P (phosphorus) [R-3m], dilute Cr solute by ML-r2SCAN+rVV10 -> heat of solution from its element 0.00 eV
CuAlO2 [P63/mmc], Mg on Cu's site by ML-HSE06 (remark: further charges may be stable) -> transition level above valence band (+1/0) 2.60 eV
Sc7O2N5(20-1) [P2_1/m] by ML-r2SCAN -> surface energy 1.39 J/m2
Sr2SnBiAs [P2_1/m] by ML-r2SCAN+rVV10 -> shear modulus 13.2 GPa